Predictions of a model fitted to DFT for known or invented materials (not first-principles results).

We ran ML-r2SCAN shifted to the HSE06 gap on Cu₂BiLiF₈ [I422, No. 97] and found that its direct absorption at 589 nm is 0.0 per μm. When Ga₂Zn₁₅Hf₂ [R3̄m, No. 166] is calculated with ML-r²SCAN, the absorption of a small sphere in water (700 to 1350 nm) is 3.88 μm²/μm³. When ScTlCs₂F₆ [Fm3̄m, No. 225] is calculated with ML-r2SCAN shifted to the HSE06 gap+SOC, the refractive index at long wavelengths is 1.60. When AuIr₂Ti₄ [P4̄m2, No. 115] is calculated with ML-r²SCAN, the estimated band gap with spin-orbit coupling is 0.00 eV. When lanthanum diarsenide [P2₁/c, No. 14] is calculated with ML-r2SCAN+rVV10, the gap slope with pressure is -20 meV/GPa. When Rh₂CoW [Amm2, No. 38] is calculated with ML-r²SCAN, the lowest plasmon is 11.6 eV. When a vacant thallium site in SnBeTl₂S₄ [I4̄, No. 82] (in the growth that favours it most) is calculated with ML-r2SCAN with HSE06 band edges (remark: further charges may be stable), the formation energy with Fermi level at valence band top (charge +1) is 0.81 eV. We ran ML-r²SCAN on Zn5Co2Ag15Pd6Au4 [Pm] and found that its bulk over shear modulus is 3.57. When Co₃Ru₂Ni [P2₁/m, No. 11] is calculated with ML-r²SCAN, the resistivity times mean free path along best axis is 8.7 ×10⁻¹⁶ Ω m². We ran ML-r²SCAN on Pt₆Pd₄Ta₁₅Ca₆Ba₄ [I4̄m2, No. 119] and found that its states at Fermi level is 0.64 per eV per atom. We ran ML-r²SCAN on CaMgAu2Sb2 [Pm] and found that its wavelength (dip in reflectance) is 553 nm. We ran ML-r2SCAN+rVV10 on non-crystalline C₈₈S₇H₅ (2.680 g/cc) (remark: a learned potential made the glass) and found that its mean bond length is 1.515 Å.